# Estimates from a network trained on simulations for possibly hypothetical materials (not simulated directly)

triclinic Pb2PO4N in #2 by ML-r2SCAN+rVV10 => elastic shear modulus 21.3 GPa
tetragonal Ba3In2O6 (001) grown on orthorhombic MoGe2 (001) by ML-r2SCAN+rVV10 (remark: this method failed a lab check) => work of separation 1.56 J m⁻²
SrZr0.5Ti0.5O3/CaSnO3 on Ba0.5Sr0.5TiO3(001) by an ML model of a dielectric-dependent hybrid + spin-orbit coupling (remark: this method failed a lab check) => CBM of the second layer relative to the first layer -0.28 eV
interface between TaCr2 and SiGe (100) by ML-r2SCAN with HSE06 band edges (remark: this method failed a lab check) => φ_Bn 0.63 eV
Cu60P28Pt12 metallic glass by ML-r²SCAN (remark: a learned potential made the glass) => formation energy -0.03 eV atom⁻¹
monoclinic AgCoBaO4 in #12 by ML-HSE06+D3 => formation energy from the elements -1.29 eV atom⁻¹
hexagonal GaCuGd (0001) surface in #194 by ML-RPBE => DFT-RPBE OH adsorption energy -1.97 eV
SrY2S4 in Fd-3m by ML-r2SCAN+rVV10 => valence-band hole effective mass 1.44 m_e
Ce(NpO4)F in P-1 by ML-r²SCAN => valence-band hole effective mass 9.1 m_e
interface of SrSnO3 with Ag0.5Na0.5TaO3, coherently strained to (001)-oriented La0.5Bi0.5Ga0.25Sc0.75O3 by an ML model of a dielectric-dependent hybrid + spin-orbit coupling (remark: this method failed a lab check) => CBM of the second layer relative to the first layer 0.02 eV
orthorhombic PtGe2 (1 1 0) surface in #64 by ML-r²SCAN => work function 4.66 eV
orthorhombic Cu3PSe4 (010) grown on cubic CaF2 (111) by ML-r2SCAN+rVV10 (remark: this method failed a lab check) => work of separation 0.29 J m⁻²
cubic ordered HgTe0.75S0.25 (3 3 1) surface in #215 by ML-r²SCAN => surface energy γ 0.16 J m⁻²
Sr2ZnAs2 in Ibam, Zn migration by the interstitial mechanism, charge: 2, path: the easiest by ML-r2SCAN+rVV10 on a learned potential's paths => migration barrier 0.66 eV
interface of La0.5Bi0.5Al0.75Sc0.25O3 with SrSn0.75Zr0.25O3, coherently strained to (001)-oriented SrTiO3 by an ML model of a dielectric-dependent hybrid + spin-orbit coupling (remark: this method failed a lab check) => VBM of the first layer relative to the second layer 1.01 eV
trigonal AlSrAsO5 in #152 by ML-HSE => optical permittivity ε_opt 2.81